Approximate values from a learned model (not first-principles results)

We ran ML-r²SCAN + SOC on C$_{8}$H$_{7}$Mg$_{3}$O$_{4}$ (I$\bar{4}$3m) and found that its conduction-band spin-splitting coefficient α is 0.0000 eV Å. We ran ML-r²SCAN + SOC on Br$_{6}$Cl$_{9}$Ga$_{2}$In$_{3}$ (Cmcm) and found that its conduction-band spin-splitting coefficient α is 0.0000 eV Å.